P4/mmm FeNi(100) on P21/c Ba3As14(010) by ML-r²SCAN+rVV10 with HSE06 band edges (remark: this method failed a lab check) => electron barrier 1.03 eV
NdZn(100)/CoAl2O4(110) Schottky contact by ML-r²SCAN+rVV10 with HSE06 band edges (remark: this method failed a lab check; 4f levels left out) => electron barrier 2.32 eV
Mg(10-11)/CdAs2(100) Schottky contact by ML-r²SCAN+rVV10 with HSE06 band edges (remark: this method failed a lab check) => electron barrier 0.01 eV
ScPd3(100)/TbVO4(110) Schottky contact by ML-r²SCAN+rVV10 with HSE06 band edges (remark: this method failed a lab check; 4f levels left out) => electron barrier 0.39 eV
FePd(100)/CaIn2P2(0001) Schottky contact by ML-r²SCAN+rVV10 with HSE06 band edges (remark: this method failed a lab check) => electron barrier 1.12 eV
TaSi2(10-10)/CaNb2O6(010) Schottky contact by ML-r²SCAN+rVV10 with HSE06 band edges (remark: this method failed a lab check) => electron barrier 0.77 eV
Im-3m Fe(100) on Pm-3m SrTiO3(110) by ML-r²SCAN+rVV10 with HSE06 band edges (remark: this method failed a lab check) => electron barrier 0.20 eV
Fm-3m ZrB12(110) on F-43m AlSb(110) by ML-r²SCAN+rVV10 with HSE06 band edges (remark: this method failed a lab check) => electron barrier 0.98 eV
MgB2(10-11)/Hg2GeSe4(001) Schottky contact by ML-r²SCAN+rVV10 with HSE06 band edges (remark: this method failed a lab check) => electron barrier -0.01 eV
CuAl2(211)/cubic MgF2(111) Schottky contact by ML-r²SCAN+rVV10 with HSE06 band edges (remark: this method failed a lab check) => electron barrier 2.59 eV
NbSi2(10-11)/Ba3P2O8(01-15) Schottky contact, coincidence cell 2 by ML-r²SCAN+rVV10 with HSE06 band edges (remark: this method failed a lab check) => electron barrier 2.59 eV
Nb5Se4(110)/Ge(100) Schottky contact, coincidence cell 2 by ML-r²SCAN+rVV10 with HSE06 band edges (remark: this method failed a lab check) => electron barrier 0.78 eV
RuO2(110)/Na2O(111) Schottky contact by ML-r²SCAN+rVV10 with HSE06 band edges (remark: this method failed a lab check) => electron barrier 2.82 eV
P63/mmc Sr(0001) on P63/mmc MoS2(0001) by ML-r²SCAN+rVV10 with HSE06 band edges (remark: this method failed a lab check) => electron barrier 0.47 eV
fcc Co(100)/orthorhombic BaTiO3(010) Schottky contact by ML-r²SCAN+rVV10 with HSE06 band edges (remark: this method failed a lab check) => electron barrier 0.19 eV
Ta2N(0001)/GaP(110) Schottky contact by ML-r²SCAN+rVV10 with HSE06 band edges (remark: this method failed a lab check) => electron barrier 1.05 eV
TiAl(110)/Bi2Se3(0001) Schottky contact by ML-r²SCAN+rVV10 with HSE06 band edges (remark: this method failed a lab check) => electron barrier -0.69 eV
Pt(111)/tetragonal BaTiO3(100) Schottky contact by ML-r²SCAN+rVV10 with HSE06 band edges (remark: this method failed a lab check) => electron barrier 0.60 eV
Ni3N(0001)/AlN(0001)B Schottky contact, coincidence cell 3 by ML-r²SCAN+rVV10 with HSE06 band edges (remark: this method failed a lab check) => electron barrier 2.75 eV
hexagonal La(0001)/Ba2ZnN2(110) Schottky contact, coincidence cell 4 by ML-r²SCAN+rVV10 with HSE06 band edges (remark: this method failed a lab check) => electron barrier -0.10 eV
Ti2C(100)/Zn2SnO4(011) [spinel (111)] Schottky contact, coincidence cell 2 by ML-r²SCAN+rVV10 with HSE06 band edges (remark: this method failed a lab check) => electron barrier -0.24 eV
NbRh3(111)/trigonal La2O3(0001) Schottky contact by ML-r²SCAN+rVV10 with HSE06 band edges (remark: this method failed a lab check) => electron barrier 1.92 eV
In(101)/ZnTiO3(0001) Schottky contact, coincidence cell 2 by ML-r²SCAN+rVV10 with HSE06 band edges (remark: this method failed a lab check) => electron barrier 1.36 eV
Im-3m Ta(110) on Fm-3m LiCl(100) by ML-r²SCAN+rVV10 with HSE06 band edges (remark: this method failed a lab check) => electron barrier 3.14 eV
FeNi3(100)/HoNiSb(100) Schottky contact by ML-r²SCAN+rVV10 with HSE06 band edges (remark: this method failed a lab check; 4f levels left out) => electron barrier 0.22 eV
Hf(10-11)/SrAu2O4(110) Schottky contact by ML-r²SCAN+rVV10 with HSE06 band edges (remark: this method failed a lab check) => electron barrier 0.98 eV
hexagonal C(0001)/Bi2MoO6(100) Schottky contact by ML-r²SCAN+rVV10 with HSE06 band edges (remark: this method failed a lab check) => electron barrier 0.23 eV
LaPd3(100)/Nb2O5(100) Schottky contact by ML-r²SCAN+rVV10 with HSE06 band edges (remark: this method failed a lab check) => electron barrier 0.28 eV
SrRuO3(100)/Bi4Te3(10-11) Schottky contact by ML-r²SCAN+rVV10 with HSE06 band edges (remark: this method failed a lab check) => electron barrier 0.16 eV
PtCoO2(0001)/TiO2(100) (P42/mnm) Schottky contact by ML-r²SCAN+rVV10 with HSE06 band edges (remark: this method failed a lab check) => electron barrier 0.96 eV
Fm-3m NbN(100) on Pnna GeAsSe(001) by ML-r²SCAN+rVV10 with HSE06 band edges (remark: this method failed a lab check) => electron barrier 0.75 eV
V2B3(010)/Bi2O2Se(103) Schottky contact by ML-r²SCAN+rVV10 with HSE06 band edges (remark: this method failed a lab check) => electron barrier -0.49 eV